Machine-learning estimates:

1. B₁₄.₇Si₁₀.₄Ba₉.₆La₅.₂O₆₀.₂ glass: ML-r2SCAN with HSE06's shift (remark: a learned potential made the glass; this method failed a lab check) predicted optical band gap (Tauc) 6.35 eV
2. amorphous Si72Sr19P9 oxide: ML-r2SCAN with HSE06's shift (remark: a learned potential made the glass; this method failed a lab check) predicted optical band gap (Tauc) 6.80 eV
3. Hf₁₇.₈Ta₈.₆Al₆.₆O₆₇ glass: ML-r2SCAN with HSE06's shift (remark: a learned potential made the glass; this method failed a lab check) predicted optical band gap (Tauc) 4.98 eV
4. amorphous Sb85B15 oxynitride with 69% N: ML-r2SCAN with HSE06's shift (remark: a learned potential made the glass; this method failed a lab check) predicted optical band gap (Tauc) 2.24 eV